a KGdGeO₃F₂(0001) slab [P3̄m1, no. 164] was studied in ML-r²SCAN, where its IP equals 5.83 eV.

a Nb₂Ba₂O₇(001) slab [Pnma, no. 62] was studied in ML-r2SCAN+rVV10, where its IP equals 6.31 eV.

a KBSe₄(100) slab [C2/c, no. 15] was studied in ML-r2SCAN+rVV10, where its IP equals 4.93 eV.

Within ML-r²SCAN, the (100) surface of CuAsSbSe [P21/c] is found to have an IP of 4.66 eV.

Within ML-r2SCAN+rVV10, an Al₄GaSb₅(120) slab [I4̄, no. 82] is found to have an IP of 5.02 eV.

The (110) surface of TaReO6 [P-421m] was studied in ML-r2SCAN+rVV10, where its IP equals 8.30 eV.

The (20-21) surface of GaGeAsSe [P3m1] was studied in ML-r2SCAN+rVV10, where its IP equals 5.33 eV.

Within ML-r²SCAN, an Ac₂AsH₂I(011̄2) slab [P3̄m1, no. 164] is found to have an IP of 4.35 eV.

a lithium bichromate(0001) slab [P3̄, no. 147] was studied in ML-r2SCAN+rVV10, where its IP equals 8.69 eV.

Within ML-r²SCAN, a Hf₃B₄O₁₂(111) slab [Amm2, no. 38] is found to have an IP of 7.13 eV.

Within ML-r2SCAN+rVV10, a CsSi₃As₃(100) slab [Pmn2₁, no. 31] is found to have an IP of 3.36 eV.

Within ML-r2SCAN+rVV10, a Cs₂GeCl₄(102) slab [I4cm, no. 108] is found to have an IP of 4.97 eV.

Within ML-r2SCAN+rVV10, a SnMnNa₂Se₄(103) slab [I4̄, no. 82] is found to have an IP of 5.20 eV.

a ZnMgS₂(103) slab [I4̄2d, no. 122] was studied in ML-r2SCAN+rVV10, where its IP equals 6.39 eV.

Within ML-r2SCAN+rVV10, a Mg₂Ca₂As₃(131) slab [C2/m, no. 12] is found to have an IP of 3.83 eV.

The (001) surface of AgCdCl6 [P-1] was studied in ML-r2SCAN+rVV10, where its IP equals 7.59 eV.

The (010) surface of RbH4Cl [Pmmn] was studied in ML-r²SCAN, where its IP equals 6.66 eV.

The (001) surface of NaLiTiS3 [P21/m] was studied in ML-r²SCAN, where its IP equals 4.55 eV.

a CoFe₃H₉I₃(0001) slab [P31m, no. 157] was studied in ML-r²SCAN, where its IP equals 5.37 eV.

The (001) surface of AgCu3Cl4 [I-42m] was studied in ML-r²SCAN, where its IP equals 5.13 eV.

a PdTl₂Ge₄Se₈(100) slab [C2/c, no. 15] was studied in ML-r2SCAN+rVV10, where its IP equals 5.25 eV.

Within ML-r²SCAN, the (010) surface of NaZnAlS3 [Pmn21] is found to have an IP of 5.47 eV.

Within ML-r2SCAN+rVV10, an Al₂NiS₄(0001) slab [P3̄m1, no. 164] is found to have an IP of 4.96 eV.

an IrKO₂(110) slab [P4₃, no. 78] was studied in ML-r²SCAN, where its IP equals 2.43 eV.